Surrogate-model predictions

With ML-predicted r²SCAN+rVV10, we obtain for Fd-3m MgCu2(100) on P-3m1 La2O2Se(0001) (remark: this method failed a lab check: work of separation) a work of separation of 1.14 J/m².
Calculations on Pm-3m LaAlO3(100) on R-3m NaLuS2(10-14) with ML-predicted r²SCAN+rVV10 yield a work of separation of 1.6 J/m².
With ML-predicted r²SCAN+rVV10, we obtain for MoN(11-20) on BaMg2P2(0001) (remark: this method failed a lab check: work of separation) a work of separation of 2.1 J/m².
Calculations on hexagonal NbN(10-10) on PrMg(110) with ML-predicted r²SCAN+rVV10 yield a work of separation of 2.56 J/m².
With ML-predicted r²SCAN+rVV10, we obtain for Gd2BiO2(101) on BiO2(100) (remark: this method failed a lab check: work of separation) a work of separation of 2.78 J/m².
Calculations on Fd-3m ZnAl2O4(110) on Fm-3m PbS(110) with ML-predicted r²SCAN+rVV10 yield a work of separation of 0.92 J/m².
With ML-predicted r²SCAN+rVV10, we obtain for rhombohedral MoS2(0001) on GaS(0001) a work of separation of 0.28 J/m².
Calculations on Cmcm ZrSi2(010) on Fm-3m RbBr(100) with ML-predicted r²SCAN+rVV10 (remark: this method failed a lab check: work of separation) yield a work of separation of 0.28 J/m².
Calculations on ZnSe(100) on ZnAs2(100) with ML-predicted r²SCAN+rVV10 yield a work of separation of 0.58 J/m².
Calculations on VIr3(100) on HfMo2(100) with ML-predicted r²SCAN+rVV10 yield a work of separation of 6.03 J/m².
Calculations on LaOF(001) on PbClF(001) with ML-predicted r²SCAN+rVV10 yield a work of separation of 0.95 J/m².
Calculations on Fm-3m AcH2(111) on Pnma TiB(001) with ML-predicted r²SCAN+rVV10 yield a work of separation of 1.91 J/m².
Calculations on ScGe(111) on BaCu2Se2(001) with ML-predicted r²SCAN+rVV10 (remark: this method failed a lab check: work of separation) yield a work of separation of 1.62 J/m².
With ML-predicted r²SCAN+rVV10, we obtain for Ag(111) on InAs(100) (remark: this method failed a lab check: work of separation) a work of separation of 1.11 J/m².
Calculations on CoSn(20-21) on CuGaS2(103) with ML-predicted r²SCAN+rVV10 (remark: this method failed a lab check: work of separation) yield a work of separation of 1.59 J/m².
Calculations on V3Sb(100) on Nb3Se4(11-20) with ML-predicted r²SCAN+rVV10 yield a work of separation of 1.79 J/m².
With ML-predicted r²SCAN+rVV10, we obtain for CoSn(10-10) on HoTe(100) a work of separation of 1.81 J/m².
With ML-predicted r²SCAN+rVV10, we obtain for Sc5Ge3(0001) on AgScSe2(0001) (remark: this method failed a lab check: work of separation) a work of separation of 2.49 J/m².
Calculations on MnPt(110) on Li2PdO2(001) with ML-predicted r²SCAN+rVV10 (remark: this method failed a lab check: work of separation) yield a work of separation of 1.48 J/m².
Calculations on Sc(0001) deposited on Ti-terminated Ti3SiC2(0001) with ML-predicted r²SCAN+rVV10 (remark: this method has passed no lab check, and failed one on pairs that react) yield a work of separation of 3.12 J/m².
With ML-predicted r²SCAN+rVV10, we obtain for Mo3Ga(100) on CdAs2O6(10-10) (remark: this method failed a lab check: work of separation) a work of separation of 3.61 J/m².
Calculations on TaB2(0001) on PtSe2(0001) with ML-predicted r²SCAN+rVV10 yield a work of separation of 2.56 J/m².
Calculations on ScAl3(111) on PbF2(110) with ML-predicted r²SCAN+rVV10 (remark: this method failed a lab check: work of separation) yield a work of separation of 0.7 J/m².
Calculations on LaPd3(100) on Li3N(10-10) with ML-predicted r²SCAN+rVV10 (remark: this method failed a lab check: work of separation) yield a work of separation of 1.6 J/m².
Calculations on Ti(0001) on RbH(110) with ML-predicted r²SCAN+rVV10 (remark: this method failed a lab check: work of separation) yield a work of separation of 1.3 J/m².
Calculations on CuTe(001) on Y2C(0001) with ML-predicted r²SCAN+rVV10 yield a work of separation of 2.12 J/m².
With ML-predicted r²SCAN+rVV10, we obtain for ThN(100) on CaCO3(10-14) (remark: this method failed a lab check: work of separation) a work of separation of 1.02 J/m².
Calculations on Ge(110) on BiScO3(010) with ML-predicted r²SCAN+rVV10 yield a work of separation of 1.35 J/m².
Calculations on Hf(0001) on NbPd3(112) with ML-predicted r²SCAN+rVV10 yield a work of separation of 4.44 J/m².
With ML-predicted r²SCAN+rVV10, we obtain for I4/mcm Mo5Si3(110) on Fm-3m CdO(100) (remark: this method failed a lab check: work of separation) a work of separation of 2.41 J/m².
With ML-predicted r²SCAN+rVV10, we obtain for LaZn5(0001) on Ta(111) a work of separation of 3.65 J/m².
With ML-predicted r²SCAN+rVV10, we obtain for cubic TaN(100) on cubic GeTe(100) (remark: this method failed a lab check: work of separation) a work of separation of 1.75 J/m².